Formula, Space group, Method, Average linear CTE at 300 K (r2SCAN) [ppm/°C]
tetragonal Sc3Ta5Ge4C6, "P4/mmm, no. 123", "ML-r²SCAN, quasi-harmonic to first order", 7.0